Estimated by a model fitted to DFT

formula & method & remark & work of separation [J/m²] \\
\hline
beryllium(0001) in contact with lithium oxide (111) & ML-predicted r2SCAN+rVV10 & this method failed a lab check: a work of adhesion's change between two substrates & 0.63 \\
YAg(110) (Pm-3m) on an indium phosphate (011) (Cmcm) substrate & ML-predicted r2SCAN+rVV10 & this method failed a lab check: work of separation & 2.51 \\